Surrogate-model predictions

Crystal  Symmetry  System  Method  Remark  Result
theta-Al2O3  -  defect pair of a sodium-for-aluminum substitution and a niobium-for-aluminum substitution  ML-estimated HSE  shallow levels aren't counted  (−/0) level relative to the valence band maximum 4.23 eV
polar orthorhombic HfO2  Pca21, orthorhombic  defect pair of an aluminum-for-hafnium substitution and fluorine in an interstitial position  estimated HSE  -  Eb (Al_Hf⁰ + F_i⁰ ⇌ (Al_Hf–F_i)⁰, positive = bound) 1.5 eV
wurtzite GaN  P63mc  Sc on Ga's site next to interstitial Cr  estimated HSE  -  Eb (Sc_Ga⁰ + Cr_i⁰ ⇌ (Sc_Ga–Cr_i)⁰, positive = bound) 0.41 eV
4H-SiC  -  vacancy-mediated tantalum diffusion on the silicon sublattice, singly positive  ML-r²SCAN  -  migration barrier 5.03 eV
Si  -  defect pair of zinc at a substitutional site and nitrogen in an interstitial position  ML-HSE  -  Eb (Zn_Si⁻ + N_i⁰ ⇌ (Zn_Si–N_i)⁻, positive = bound) 1.57 eV
In1 P1  -  defect pair of a molybdenum-for-indium substitution and a tellurium-for-phosphorus substitution  estimated HSE  shallow levels aren't counted  (+/2+) level relative to the valence band maximum 0.72 eV
anatase (TiO2)  -  defect pair of an yttrium-for-titanium substitution and iron in an interstitial position  estimated HSE  shallow levels aren't counted  (+/2+) level relative to the valence band maximum 1.72 eV
monoclinic ZrO2  -  defect pair of a nitrogen-for-oxygen substitution and iron in an interstitial position  ML-predicted HSE  -  Eb (N_O⁴⁺ + Fe_i³⁺ ⇌ (N_O–Fe_i)⁷⁺, positive = bound) -1.44 eV
bulk 2H-MoS2  -  Ag_i diffusion, doubly positive  estimated r²SCAN  -  migration barrier 0.84 eV
Hf1 O4 Zr1  Pc, monoclinic  defect pair of carbon in an interstitial position and hydrogen in an interstitial position, an ordered alloy  ML-estimated HSE  shallow levels aren't counted  (3−/−) level's depth below the conduction band minimum 1.14 eV
Ga1 P1  -  Si_i diffusion, doubly positive  ML-estimated r²SCAN  -  migration barrier 1.16 eV
alpha-quartz SiO2  P3221  vacancy of O next to interstitial Na  ML-HSE  shallow levels aren't counted  (+/3+) level relative to the valence band maximum 1.65 eV
diamond (C)  -  defect pair of boron at a substitutional site and silicon at a substitutional site  ML-predicted HSE  -  Eb (B_C⁻ + Si_C⁰ ⇌ (B_C–Si_C)⁻, positive = bound) -1.37 eV
bixbyite In2O3  -  Ti_i diffusion, triply positive  ML-estimated r²SCAN  -  migration barrier 1.48 eV
zinc-blende BN  -  Y_i diffusion, triply positive  ML-estimated r²SCAN  -  migration barrier 2.72 eV
hexagonal La2O3  P-3m1, trigonal  defect pair of a magnesium-for-lanthanum substitution and a nitrogen-for-oxygen substitution  ML-HSE  -  Eb (neutral defects, positive = bound) 1.66 eV
wurtzite BeO  -  defect pair of a fluorine-for-oxygen substitution and a tungsten-for-beryllium substitution  estimated HSE  -  Eb (EF at the VBM, positive = bound) -2.07 eV
ZnTe  F-43m  H migration by the interstitial mechanism, zinc-blende, charge +1  estimated r²SCAN  -  migration barrier 0.49 eV
rhombohedral LaAlO3  -  defect pair of a silver-for-lanthanum substitution and a tantalum-for-lanthanum substitution  ML-HSE  -  Eb (EF at midgap, positive = bound) 0.85 eV
CuAu-I ordered InGaAs2  P-4m2  Br on As's site next to Si on In's site, an ordered alloy  estimated HSE  -  Eb (EF at the CBM, positive = bound) -0.34 eV
SnO2  P42/mnm  Cu migration by the interstitial mechanism, rutile, charge +3  estimated HSE  -  migration barrier 0.43 eV
Ge  -  defect pair of oxygen at a substitutional site and oxygen in an interstitial position  ML-estimated HSE  -  Eb (O_Ge²⁺ + O_i⁰ ⇌ (O_Ge–O_i)²⁺, positive = bound) 0.95 eV
Cd1 Te1  -  defect pair of a fluorine-for-tellurium substitution and a germanium-for-cadmium substitution  ML-HSE  -  Eb (F_Te⁻ + Ge_Cd⁰ ⇌ (F_Te–Ge_Cd)⁻, positive = bound) 0.88 eV
MgO  Fm-3m  Ge on Mg's site next to interstitial Cu  surrogate HSE  -  Eb (Ge_Mg²⁻ + Cu_i⁻ ⇌ (Ge_Mg–Cu_i)³⁻, positive = bound) 1.12 eV
β-Ga2O3  -  defect pair of a tungsten-for-gallium substitution and vanadium in an interstitial position  ML-predicted HSE  -  Eb (neutral defects, positive = bound) 0.79 eV
tetragonal SrTiO3  -  Re_i diffusion, triply positive  ML-predicted r²SCAN  -  migration barrier 2.01 eV